ML estimates for possibly hypothetical materials (not first-principles results):

MoZn intermetallic (P4/nmm) was studied in ML-DFT-r2SCAN, where its colour CIELAB (L*) equals 80.

Within ML-r²SCAN+rVV10, Sr3Ac2Te10S20 (P-3m1) is found to have a hole density of states mass of 2.0 m_e.

Within ML-DFT-HSE06, B7SbH8F32 (C2/c) is found to have an electronic polarisability of 22 Å³ per formula unit.

Within ML-r²SCAN shifted to the HSE06 gap, CeTe3O8 (Ia-3) is found to have a Abbe number of 16.